Estimates, from a fitted model

For each compound: ML-estimated fundamental gap [eV]; ML-estimated compression modulus [gigapascals]
In2Se2.9S0.1 is 1.72 32.7
K2ZrMoO6 is 2.67 139
Na0.4Cu1.6AgPS4 is 2.48 68
Al2NiS4 is 1.55 52
NaInSnSe4 is 2.01 19.1
RbHg2Br5 is 3.05 13.9
Al2Ag2Bi2S2.1Se0.9Cl8 is 2.08 25.0
Ag2MgGeTe4 is 1.06 39.1
K2InGaTe4 is 1.65 18.8
Er2Ge2MnS6O is 2.34 70
Cu0.13Ga1.65S2.87 is 2.63 45.8
Cs2Hg2.8Mg0.2S4 (space group Ibam) is 2.69 25.4
Ba3LaP3O12 (space group R-3) is 7.06 80
BaCr2Se4 is 1.08 55
Al0.88B0.12N is 5.83 214
LiTmSiSe4 is 2.51 42.0
MgCd2Cl4.5F1.5 is 5.75 29.1
Bi2S2Hg3Cl7.94O0.06 is 3.24 25.2
Hg0.87Zn0.13Se (space group P63mc) is 0.46 55
Ca3SbAs is 1.29 41.8
BaPtO3 is 1.90 90
KNb3(ZrO6)2 is 3.77 94
KGdSO is 4.27 60
HgIF is 2.68 26.6